Properties predicted by machine learning for possibly hypothetical materials.

rhombohedral O6PtSr4 (R-3c); ML-r2SCAN shifted to the HSE06 gap; energy at which direct absorption first reaches 10 per micrometre 4.56 eV
rhombohedral Co10O16Ti3 (R-3m); ML-r2SCAN+U shifted to the HSE06 gap; energy at which direct absorption first reaches 10 per micrometre 3.96 eV
monoclinic C3O3Sc4Y2 (C2/c); ML-r2SCAN shifted to the HSE06 gap; energy at which direct absorption first reaches 10 per micrometre 1.55 eV
monoclinic Cr3Cu3F20MgSr3 (C2); ML-r2SCAN+U shifted to the HSE06 gap; energy at which direct absorption first reaches 10 per micrometre 2.72 eV
orthorhombic ordered Mg2NbAl0.75Ga0.25O6 (Pnma); ML-r2SCAN shifted to the HSE06 gap; energy at which direct absorption first reaches 10 per micrometre 5.55 eV
Tl2AgMgBr5 (Cmc21); ML-r2SCAN shifted to the HSE06 gap with spin–orbit coupling; energy at which direct absorption first reaches 10 per micrometre 4.04 eV
hexagonal O7SiTa2 (P63/m); ML-r2SCAN shifted to the HSE06 gap; energy at which direct absorption first reaches 10 per micrometre 5.61 eV
orthorhombic BrGeH (Amm2); ML-r2SCAN+rVV10 shifted to the HSE06 gap; energy at which direct absorption first reaches 10 per micrometre 3.21 eV
trigonal Ge2O8PaRb3 (P-3m1); ML-r2SCAN shifted to the HSE06 gap; energy at which direct absorption first reaches 10 per micrometre 5.45 eV
C3H3MgNaO6 (P213); ML-r2SCAN+U+rVV10 shifted to the HSE06 gap; energy at which direct absorption first reaches 10 per micrometre 7.54 eV
triclinic C14H14CaCl2N2O (P-1); ML-r2SCAN+rVV10 shifted to the HSE06 gap; energy at which direct absorption first reaches 10 per micrometre 4.21 eV
tetragonal Cl4I2Li2Ti (I4/mmm); ML-r2SCAN+rVV10 shifted to the HSE06 gap; energy at which direct absorption first reaches 10 per micrometre 2.51 eV